# A fitted model's guesses for known or invented materials (not simulated directly)

Sr<sub>2</sub>Mg<sub>3</sub>Te<sub>3</sub>Pd<sub>5</sub>O<sub>24</sub> (space group No. 149) by ML-DFT-r2SCAN → predicted change in band gap per unit volumetric strain -1.3 eV
CrLaO₃ (space group P1̄) by ML-r²SCAN+U → predicted change in band gap per unit volumetric strain 0.1 eV
Ca2ZnMoN4 (space group Pmn21) by ML-DFT-r2SCAN → predicted change in band gap per unit volumetric strain -1.5 eV
KHSO<sub>3</sub> (space group No. 2) by ML-DFT-r2SCAN → predicted change in band gap per unit volumetric strain -0.9 eV
Y<sub>2</sub>OSeF<sub>2</sub> (space group No. 166) by ML-DFT-r2SCAN → predicted change in band gap per unit volumetric strain -1.4 eV
InSc(VO<sub>4</sub>)<sub>2</sub> (space group No. 3) by ML-DFT-r2SCAN → predicted change in band gap per unit volumetric strain -1.9 eV
K3Y3Pb2S8 (space group Ibca) by ML-r²SCAN+rVV10 → predicted change in band gap per unit volumetric strain 2.7 eV
Hf3Pt2CuInGe2 (space group P3m1) by ML-DFT-r2SCAN → predicted change in band gap per unit volumetric strain -0.4 eV
MgBeZn<sub>4</sub>SiO<sub>8</sub> (space group No. 2) by ML-DFT-r2SCAN → predicted change in band gap per unit volumetric strain -3.2 eV
Ca2YCu6IO9 (space group Cm) by ML-DFT-r2SCAN → predicted change in band gap per unit volumetric strain -0.7 eV
CuZrTiO5 (space group C2/c) by ML-DFT-r2SCAN → predicted change in band gap per unit volumetric strain 0.3 eV
Na<sub>3</sub>SrAl<sub>5</sub>O<sub>10</sub> (space group No. 2) by ML-DFT-r2SCAN → predicted change in band gap per unit volumetric strain -4.7 eV
VPOF<sub>6</sub> (space group No. 15) by ML-r²SCAN+rVV10 → predicted change in band gap per unit volumetric strain -0.1 eV
Ba<sub>2</sub>SeS (space group No. 31) by ML-r²SCAN+rVV10 → predicted change in band gap per unit volumetric strain 1.8 eV
K<sub>3</sub>As<sub>6</sub>N<sub>11</sub> (space group No. 47) by ML-DFT-r2SCAN → predicted change in band gap per unit volumetric strain -3.9 eV
Y4Sn3Te8O28 (space group I-4) by ML-DFT-r2SCAN → predicted change in band gap per unit volumetric strain -0.6 eV
YCuO<sub>3</sub> (space group No. 62) by ML-DFT-r2SCAN → predicted change in band gap per unit volumetric strain 0.5 eV
Ba2NiF6 (space group Cmce) by ML-r²SCAN+U → predicted change in band gap per unit volumetric strain 0.2 eV
GaCo<sub>4</sub>Ni<sub>14</sub>O<sub>19</sub> (space group No. 39) by ML-DFT-r2SCAN → predicted change in band gap per unit volumetric strain -1.4 eV
Sr<sub>3</sub>SiO<sub>5</sub> (space group No. 160) by ML-DFT-r2SCAN → predicted change in band gap per unit volumetric strain -2.6 eV
Ag2GeSe2S (space group Cmc21) by ML-r²SCAN+rVV10 → predicted change in band gap per unit volumetric strain -1.8 eV
LaPGe2O7 (space group C2) by ML-r²SCAN+U → predicted change in band gap per unit volumetric strain -3.1 eV
Ba<sub>3</sub>CeScSn<sub>3</sub>S<sub>14</sub> (space group No. 5) by ML-r²SCAN+rVV10 → predicted change in band gap per unit volumetric strain 0.4 eV
CaW<sub>2</sub>O<sub>2</sub>(BiO<sub>4</sub>)<sub>2</sub> (space group No. 70) by ML-r²SCAN+U → predicted change in band gap per unit volumetric strain 4.9 eV
Sr<sub>2</sub>MgWN<sub>4</sub> (space group No. 59) by ML-DFT-r2SCAN → predicted change in band gap per unit volumetric strain -1.4 eV
AlTe<sub>16</sub>Mo<sub>8</sub>Ru (space group No. 216) by ML-DFT-r2SCAN → predicted change in band gap per unit volumetric strain 0.8 eV
NaScAs<sub>2</sub>O<sub>7</sub> (space group No. 5) by ML-DFT-r2SCAN → predicted change in band gap per unit volumetric strain -4.9 eV
RaGd2CoO5 (space group Cc) by ML-r²SCAN+U → predicted change in band gap per unit volumetric strain 3.2 eV
Ba<sub>2</sub>Bi<sub>2</sub>O<sub>7</sub> (space group No. 74) by ML-DFT-r2SCAN → predicted change in band gap per unit volumetric strain -4.2 eV
K<sub>2</sub>CsInP<sub>2</sub> (space group No. 72) by ML-r²SCAN+rVV10 → predicted change in band gap per unit volumetric strain -3.7 eV
LiNd<sub>2</sub>TaO<sub>6</sub> (space group No. 2) by ML-DFT-r2SCAN (remark: 4f levels left out) → predicted change in band gap per unit volumetric strain 0.2 eV